According to ML-r2SCAN, Sc4RuGa12 [Im-3m] has a bulk modulus of 97 GPa.
According to ML-r2SCAN+rVV10, CsRbCa2F6 [C2/m] has an estimated band gap of 7.0 eV.
According to ML-r2SCAN+rVV10 with HSE06 band edges, Mn on Al's site in Al4SbAs3 [P-43m] (in the growth that favours it most) (remark: further charges may be stable) has a formation energy with Fermi level in mid gap of 1.0 eV.
At the ML-PBEsol level, the (100) Mg6Zn3FeAg24 surface [Fd-3m] shows a surface energy of 1.1 J/m².
At the ML model of a dielectric-dependent hybrid + SOC level, a BaTiO3/BaZrO3 heterostructure, strained to Sr0.5Pb0.5ZrO3 (001) (remark: this method failed a lab check) shows a hole barrier from the first layer into the second of 0.8 eV.
At the ML-r2SCAN+rVV10 level, TaI4 [C2/m] shows a mean lattice thermal conductivity with one isotope of each element at 300 K by the Boltzmann equation in r2SCAN of 1.5 W/(m K).
At the ML-r2SCAN level, an YCu5/Ga2AsSb(001) Schottky junction shows an interface energy of 0.1 J/m².
According to ML-r2SCANh, K7NaNb8O16F16 [P1] (remark: without LO-TO splitting) has a highest zone-center phonon of 978 cm⁻¹.
According to ML-r2SCAN+rVV10, non-crystalline Sn13.6Zn14In7.6Ga4.8O59.9 (remark: a learned potential made the glass) has a formation energy of -1.7 eV/atom.
According to ML-r2SCAN with HSE06 band edges, an YSe/GaN(10-10) Schottky junction (remark: this method failed a lab check) has an electron barrier of 0.8 eV.
At the ML-r2SCAN with hybrid band edges level, amorphous ThO2 on InAs (remark: a learned potential made the glass; this method failed a lab check) shows an electron barrier of 3.5 eV.
At the ML-r2SCAN+rVV10 level, a-SnTaSb (atomic ratio Sn:Ta:Sb = 61:19:20) (remark: a learned potential made the glass) shows a formation energy of 0.2 eV/atom.
At the ML-r2SCAN+rVV10 with HSE06 band edges level, a Fe(110) coating on C(111) (diamond structure) shows an electron barrier of 3.9 eV.
According to ML-r2SCAN, zirconium in molybdenum at 850 K has a free energy of segregation to grain boundaries of -0.6 eV.
At the ML-r2SCAN level, the neutral S vacancy (V_S) in CoHgS2 [Pna21] (S-rich conditions) shows a formation energy of 1.8 eV.
At the ML-r2SCAN level, non-crystalline Ta16.7La8.7Al8O66.7 (remark: a learned potential made the glass) shows a formation energy of -3.2 eV/atom.